Properties predicted by machine learning for materials that may not exist

When a magnesium self-interstitial (Mg$_{i}$) in triclinic Cs$_{3}$TbMgH$_{8}$ (P1) is calculated with ML-r²SCAN with HSE06 band edges (remark: further charges may be stable; 4f levels left out), the E(0/−) - E$_{VBM}$ is 3.61 eV.

We ran ML-r²SCAN+U on monoclinic MnTi$_{23}$O$_{48}$ (Cm) and found that its electron effective mass m* is 10.1 mₑ.

When Ca7NiZr12O32 (Cm) is calculated with ML-r2SCAN, the ΔH$_{f}$ is -3.49 eV atom⁻¹.

We ran ML-r2SCAN on a (01-15)-oriented surface of rhombohedral Mg$_{4}$Zn$_{10}$CuPd$_{2}$ (R-3m) and found that its surface energy γ is 1.18 J m⁻².